Estimates for ideal, clean interfaces

We ran surrogate r²SCAN+rVV10 on I4/mmm Nd2O2Te(103) on Pa-3 ZnSe2(110) and found that its work of separation W$_{sep}$ is 0.87 J m⁻². When the cubic Mo$_{3}$Si(100)/CaCu5-type YCo$_{5}$(10-10) interface is calculated with surrogate r²SCAN+rVV10, the work of separation W$_{sep}$ is 4.79 J m⁻².